# Surrogate-model predictions for known or invented materials (not calculations)

CsCl-type NdZn (110) deposited on cubic Rb₂Te (111); ML-r2SCAN+rVV10 with HSE06 band edges (remark: this method failed a lab check; 4f levels left out); electron Schottky barrier 0.09 eV
CsCl-type PrHg (100) deposited on cubic PrN (100); ML-r2SCAN+rVV10 with HSE06 band edges (remark: this method failed a lab check; 4f levels left out); electron Schottky barrier -0.48 eV
orthorhombic RuB₂ (110) deposited on hexagonal BN (0001); ML-r2SCAN+rVV10 with HSE06 band edges (remark: this method failed a lab check); electron Schottky barrier 3.66 eV
P63/mmc C(0001) on P212121 BaSiO3(001); ML-r2SCAN+rVV10 with HSE06 band edges (remark: this method failed a lab check); electron Schottky barrier 4.37 eV